A fitted model's guesses (not calculations).

| crystal | symmetry | system | theory | ionization energy [eV] |
|---|---|---|---|---|
| BaCa2MgGe2O8 | P-3 | (0001) surface | ML-r2SCAN+rVV10 | 5.9 |
| NaMgP(100) slab | F-43m | - | ML-r2SCAN+rVV10 | 3.6 |